Surrogate-model predictions

P212121 BaSiO3(001) on Pmc21 AlInN2(110) [wurtzite (10-10)]
functional: ML-estimated r2SCAN+rVV10
W_sep: 1.64 J/m²